Compound  Method  Remark  Result
junction between β-Ga2O3 and β-AlIn0.25Ga0.75O3 (substrate: β-Al1.25In0.5Ga0.25O3(001))  an ML model of a dielectric-dependent hybrid with spin–orbit coupling  this method failed a lab check  electron barrier from β-Ga2O3 into β-AlIn0.25Ga0.75O3 0.5 eV
junction between β-In0.25Ga1.75O3 and β-AlIn0.5Ga0.5O3 (substrate: β-Al0.25Ga1.75O3(010))  an ML model of a dielectric-dependent hybrid with spin–orbit coupling  this method failed a lab check  electron barrier from β-In0.25Ga1.75O3 into β-AlIn0.5Ga0.5O3 0.3 eV